# Estimates from a network trained on simulations for real and hypothetical materials (not calculations)

[ML-DFT (r2SCAN)] ScZnSi in Pnma: vibrational free energy (50 K) = 39 meV/atom
[ML-DFT (r2SCAN)] La3YAg2C6 in Pmc2_1, orthorhombic: widest phonon gap = 778 cm-1
[ML-r2SCAN+U and HSE06] MnRe6SnO16 in P6_3mc, hexagonal: largest shear thickness coupling k2 = 1 %
[ML-DFT (r2SCAN)] Ba3Sc3GaPd3O15 in P-42_1m, tetragonal: hole polaron mass = 6 m_e